1. intermetallic Pd₅Au₄Al₄ (space group P4/nbm): ML-DFT-r2SCAN plasma frequency 5.2 eV
2. hafnium tungsten carbide (Hf₃WC₄) (space group I4/mmm): ML-DFT-r2SCAN plasma frequency 5.0 eV
3. intermetallic Y₄MgAl₃Pt₈ (space group P6₃/mmc): ML-r2SCAN, from the Fermi surface mean plasma frequency 3.4 eV
4. scandium gallium oxide (ScGaO) (space group R-3m): ML-DFT-r2SCAN plasma frequency 3.4 eV
5. intermetallic BaPdCuSn₂ (space group P4/nmm): ML-DFT-r2SCAN plasma frequency 4.6 eV
6. intermetallic Zn₆NiPt (space group Cmmm): ML-DFT-r2SCAN plasma frequency 6.7 eV
7. HfPd2Pt8 (space group C2/m): ML-DFT-r2SCAN plasma frequency 3.4 eV
8. intermetallic SrPd₃AgIn (space group Fddd): ML-DFT-r2SCAN plasma frequency 4.1 eV